* Fe4Ga2O9 in P-3c1, No. 165: ML-HSE06 estimated band gap with spin-orbit coupling 3.5 eV